Rough figures, taken from calculations and perturbed at random.

The approximate r²SCAN+rVV10 value of the separation work for trigonal Ge2As2Te5(0001) on top of trigonal SrMg2Bi2(0001) is 0.37 J m⁻².
With approximate HSE, the (+2/+1) thermodynamic transition level above the valence band edge for N on O's site next to P on Si's site in ZrSiO4 (I41/amd) is 1.3 eV.
For the binding energy (neutral defects, positive means attraction) of a defect pair of oxygen-site fluorine and zinc-site lithium in zinc oxide (remark: a level of Li_Zn(0) may be missing; Li_Zn probably holds its hole too weakly here), approximate HSE yields 3.15 eV.
The short answer is that the approximate r²SCAN interface segregation energy E_seg with respect to bulk Si for substitutional C on Ge or Si sites at the Si0.5Ge0.5/Si(111) interface (1.95 x 10^14 cm^-2) (remark: the alloy is an ordered stand-in) is about -0.11 eV.
Approximate HSE | a defect pair of gallium-site cadmium and a lithium interstitial in gallium nitride | binding energy (neutral defects, positive means attraction) | 3.86 eV
The table lists the approximate PBE0 (0/−1) thermodynamic transition level above the valence band edge for Cl on O's site next to Y on Zr's site in monoclinic ZrO2 (P21/c) as 5.17 eV.
In approximate r²SCAN, the impurity energy on the Ge sublattice in the first atomic plane of Si0.75Ge0.25, referenced to the principal interfacial site associated with substitutional Te on Ge or Si sites at the Si0.75Ge0.25/Si(110) interface (1.19 x 10^14 cm^-2) (remark: the alloy is an ordered stand-in) is -0.01 eV.
As for Hf0.7Ta0.3O2.15/1L-MoSe2 (remark: a learned potential made the glass; this method failed its lab check), the valence-band offset ΔEv (barrier for holes) with approximate r²SCAN with hybrid band edges comes out at about 3.0 eV.
Applied to a defect pair of gallium-site tin and a nitrogen self-interstitial in gallium nitride, approximate HSE gives the (+1/0) thermodynamic transition level above the valence band edge as about 1.8 eV.
The approximate HSE06 (Ansatz, unrelaxed, k points: 2, spin orbit: False) prediction for the segregation energy E_seg from the bulk of Sb_Si at the a-Co0.50Si0.50/Si contact (sample 2, plane 1, site 3, neighbours: 4 Co, 2 Si) is -1.2 eV.
If approximate HSE is used for diffusion of the Sb_Ge-Va_Ge complex in germanium (q=-2, unpaired electrons: 1) (remark: At the lowest form or the saddle a carrier is only weakly bound, and spreads over much of the supercell; The program warned of excitonic_instability at the lowest form or on the highest hop, so an electronic state may not be the lowest), the resulting highest transition state energy for dopant hopping is 0.31 eV.
System: the Si0.75Ge0.25/Si(001) interface (remark: the alloy is an ordered stand-in); functional: approximate r²SCAN; valence band offset Ev(Si0.75Ge0.25) − Ev(Si): 0.20 eV.
At the approximate r²SCAN level, the upper-bound migration barrier for 3D percolation for migration of the hafnium interstitial in gallium nitride (q=+4) (remark: In r2SCAN a form with the displaced host atom further from the guest, or the host further rearranged, lies up to 0.2 eV below the lowest compact form) is about 2.34 eV.
The approximate r²SCAN functional places the highest transition state energy for dopant hopping for diffusion of the As_Si-Va_Si complex in silicon carbide (F-43m, 3C, q=+1) (remark: In r2SCAN the search met a form with two or more host atoms on other elements' sites, 2.7 eV under the path's top; The program warned of excitonic_instability at the lowest form or on the highest hop, so an electronic state may not be the lowest; At the highest saddle the closed shell isn't the lowest electronic state; If the spin changes on the way, to 2 unpaired electrons, the barrier in r2SCAN could be as low as 5.59 eV; If the spin changes on the way, to 2 unpaired electrons, the barrier in HSE06 could be as low as 6.25 eV) at 6.01 eV.
